Crystal  Space group  Case  Theory  Remark  Result
C14H12N4O5  P-1  -  ML-r2SCAN+rVV10  -  G 6.2 GPa
Na6(PO4)2·H2O  C2/c  temperature: 300 K  ML-r2SCAN meta-GGA  -  lattice thermal conductivity κ_pure of isotopically pure material 1.31 W/m-K
Zn4H4SeCl4O3  P63mc  -  ML-r2SCAN+rVV10  without LO-TO splitting  maximum zone-center phonon frequency (no LO-TO splitting) 3775 cm^-1
AlBiH5C5ClO9  C2  -  ML-r2SCAN+rVV10  -  G 16.1 GPa